In0.3125Al0.6875As0.6875P0.3125/GaP0.25Sb0.75 on GaSb(001) | ML-HSE06 + SOC (remark: this method failed a lab check) | electron barrier from In₀.₃₁₂₅Al₀.₆₈₇₅As₀.₆₈₇₅P₀.₃₁₂₅ into GaP₀.₂₅Sb₀.₇₅ -0.11 eV
GaP/Al₀.₀₆₂₅Ga₀.₉₃₇₅As interface on a (001) Al₀.₉₃₇₅Ga₀.₀₆₂₅As₀.₃₁₂₅P₀.₆₈₇₅ substrate | ML-HSE06 + SOC (remark: this method failed a lab check) | electron barrier from GaP into Al₀.₀₆₂₅Ga₀.₉₃₇₅As 0.03 eV
Zn₀.₄₃₇₅Cd₀.₅₆₂₅Se/In₀.₆₂₅Al₀.₃₇₅As interface on a (001) In₀.₈₁Al₀.₁₉As substrate | ML-HSE06 + SOC (remark: this method failed a lab check) | electron barrier from Zn₀.₄₃₇₅Cd₀.₅₆₂₅Se into In₀.₆₂₅Al₀.₃₇₅As 0.09 eV
GaSb/In0.125Al0.875As0.125Sb0.875 on GaSb(001) | ML-HSE06 + SOC (remark: this method failed a lab check) | electron barrier from GaSb into In₀.₁₂₅Al₀.₈₇₅As₀.₁₂₅Sb₀.₈₇₅ 0.43 eV
Al₀.₃₁₂₅Ga₀.₆₈₇₅Sb/In₀.₉₃₇₅Al₀.₀₆₂₅As₀.₈₇₅Sb₀.₁₂₅ interface on a (001) GaSb substrate | ML-HSE06 + SOC (remark: this method failed a lab check) | electron barrier from Al₀.₃₁₂₅Ga₀.₆₈₇₅Sb into In₀.₉₃₇₅Al₀.₀₆₂₅As₀.₈₇₅Sb₀.₁₂₅ -1.09 eV
In0.75Al0.25As/Hg0.1875Cd0.8125S on InP(110) | ML-HSE06 + SOC (remark: this method failed a lab check) | electron barrier from In₀.₇₅Al₀.₂₅As into Hg₀.₁₈₇₅Cd₀.₈₁₂₅S -0.37 eV
In0.875Al0.0625Ga0.0625P/In0.375Ga0.625As0.8125Sb0.1875 on InP(001) | ML-HSE06 + SOC (remark: this method failed a lab check) | electron barrier from In₀.₈₇₅Al₀.₀₆₂₅Ga₀.₀₆₂₅P into In₀.₃₇₅Ga₀.₆₂₅As₀.₈₁₂₅Sb₀.₁₈₇₅ -0.32 eV
Si₀.₄₀₆₂₅Ge₀.₅₆₂₅Sn₀.₀₃₁₂₅/Si₀.₄₀₆₂₅Ge₀.₅Sn₀.₀₉₃₇₅ interface on a (001) Si₀.₅Ge₀.₅ substrate | ML-HSE06 + SOC (remark: this method failed a lab check) | electron barrier from Si₀.₄₀₆₂₅Ge₀.₅₆₂₅Sn₀.₀₃₁₂₅ into Si₀.₄₀₆₂₅Ge₀.₅Sn₀.₀₉₃₇₅ -0.03 eV
In0.625Al0.375As/MgSe on InP(001) | ML-HSE06 + SOC (remark: this method failed a lab check) | electron barrier from In₀.₆₂₅Al₀.₃₇₅As into MgSe 0.62 eV
Si₀.₂₁₈₇₅Ge₀.₇₈₁₂₅/Si₀.₈₇₅Ge₀.₀₉₃₇₅Sn₀.₀₃₁₂₅ interface on a (001) InP substrate | ML-HSE06 + SOC (remark: this method failed a lab check) | electron barrier from Si₀.₂₁₈₇₅Ge₀.₇₈₁₂₅ into Si₀.₈₇₅Ge₀.₀₉₃₇₅Sn₀.₀₃₁₂₅ -0.36 eV
In₀.₃₁₂₅Ga₀.₆₈₇₅N/Mg₀.₀₆₂₅Cd₀.₁₂₅Zn₀.₈₁₂₅O interface on a (101̄0) GaN substrate | ML-HSE06 + SOC (remark: this method failed a lab check) | electron barrier from In₀.₃₁₂₅Ga₀.₆₈₇₅N into Mg₀.₀₆₂₅Cd₀.₁₂₅Zn₀.₈₁₂₅O 0.19 eV
In₀.₃₁₂₅Al₀.₃₁₂₅Ga₀.₃₇₅P/GaAs interface on a (110) GaP substrate | ML-HSE06 + SOC (remark: this method failed a lab check) | electron barrier from In₀.₃₁₂₅Al₀.₃₁₂₅Ga₀.₃₇₅P into GaAs 0.16 eV
In0.5Al0.5As0.625P0.375/In0.875Ga0.125P on InP(001) | ML-HSE06 + SOC (remark: this method failed a lab check) | electron barrier from In₀.₅Al₀.₅As₀.₆₂₅P₀.₃₇₅ into In₀.₈₇₅Ga₀.₁₂₅P -0.37 eV
In0.1875Al0.8125As0.3125P0.6875/AlAs0.1875Sb0.8125 on AlAs0.9375Sb0.0625(001) | ML-HSE06 + SOC (remark: this method failed a lab check) | electron barrier from In₀.₁₈₇₅Al₀.₈₁₂₅As₀.₃₁₂₅P₀.₆₈₇₅ into AlAs₀.₁₈₇₅Sb₀.₈₁₂₅ 0.11 eV
AlAs₀.₃₇₅P₀.₆₂₅/Al₀.₃₁₂₅Ga₀.₆₈₇₅P interface on a (110) GaP substrate | ML-HSE06 + SOC (remark: this method failed a lab check) | electron barrier from AlAs₀.₃₇₅P₀.₆₂₅ into Al₀.₃₁₂₅Ga₀.₆₈₇₅P 0.46 eV
AlAs₀.₇₅Sb₀.₂₅/InAs interface on a (110) GaSb substrate | ML-HSE06 + SOC (remark: this method failed a lab check) | electron barrier from AlAs₀.₇₅Sb₀.₂₅ into InAs -0.91 eV